According to ML-r2SCAN with HSE06's shift, non-crystalline 61MgO–39ZrO2 (mol%) (remark: a learned potential made the glass; this method failed a lab check) has a predicted Tauc gap energy ET of 5.3 eV. At the ML-r2SCAN with HSE06's shift level, amorphous Ta62Ti13Mg13Pb12 oxide (remark: a learned potential made the glass; this method failed a lab check) shows a predicted Tauc gap energy ET of 4.3 eV.